Surrogate-model predictions for possibly hypothetical materials (not simulated directly)

We ran ML-r2SCAN on tetragonal AsAl5Sn (#123) and found that its Drude plasma frequency is 7.6 eV. We ran ML-r2SCAN on Ta7Nb7Co2RhAu28 (P63mc) and found that its bulk modulus B is 186 GPa. When amorphous Hf0.9Sr0.1O1.16N0.5 on top of AlGaAs2 is calculated with ML-r2SCAN with hybrid band edges (remark: a learned potential made the glass; this method failed a lab check), the electron injection barrier is 0.9 eV. We ran ML-r2SCAN with hybrid band edges on amorphous B0.7Dy0.3O1.5 on top of gallium phosphide (remark: a learned potential made the glass; this method failed a lab check; 4f levels left out) and found that its electron injection barrier is 2.7 eV. When trigonal Ag2KRbPo2 (#164) is calculated with ML-HSE06, the estimated bandgap energy is 0.5 eV. When a (102) slab of tetragonal HfCu4Se4 (#121) is calculated with ML-r2SCAN+rVV10, the valence band maximum below the vacuum level is 5.1 eV. When Zn2Ag4Ga (I4/mmm) is calculated with ML-r2SCAN, the shear modulus μ is 24 GPa. When melt-quenched amorphous Si0.59Hf0.41O1.45N0.36 is calculated with ML-r2SCAN+rVV10 (remark: a learned potential made the glass), the E is 113 GPa.